B-doped HfO2 glass (24 cation % B) was studied in ML-DFT-r2SCAN (remark: a learned potential made the glass), where its ε(0) equals 16. Within ML-DFT-r2SCAN, SrV2O6 (C2/c, monoclinic) is found to have an ion-clamped dielectric constant of 3.1.